Calculated results with some random noise added

Si2N2O (space group Cmc21), Cr migration by the interstitial mechanism, orthorhombic, charge +2, unpaired electrons: 4 / approximate r2SCAN meta-GGA / E_m along [0 0 1] 0.04 eV
bcc niobium, diffusion of Nb-site Ga via Nb vacancies / approximate r2SCAN meta-GGA / E_mig for 3D diffusion 0.89 eV
orthorhombic nickel monosilicide, diffusion of Ni-site Sn via Ni vacancies / approximate r2SCAN meta-GGA / E_m along [0 1 0] 2.02 eV
rhombohedral LAO, diffusion of interstitial Sb, triply positive / approximate r2SCAN meta-GGA / E_mig for 3D diffusion 1.75 eV
polar orthorhombic hafnia, diffusion of interstitial Ca, doubly positive / approximate r2SCAN meta-GGA (remark: r2SCAN's barrier changed by +0.47 eV from the smaller supercell to the larger, so it may not be converged in the cell's size) / E_m along [0 0 1] 2.45 eV
hexagonal lanthana, diffusion of interstitial Ca, doubly positive / approximate r2SCAN meta-GGA / migration barrier within the (0 0 1) plane 1.66 eV
β-gallium(III) oxide, diffusion of interstitial S, net charge 0 / approximate HSE06 hybrid DFT / E_m along [0 1 0] 0.41 eV
bulk 2H-tungsten diselenide, diffusion of interstitial Br, singly negative / approximate HSE06 hybrid DFT (remark: r2SCAN's barrier changed by -0.36 eV from the smaller supercell to the larger, so it may not be converged in the cell's size) / migration barrier within the (0 0 1) plane 1.56 eV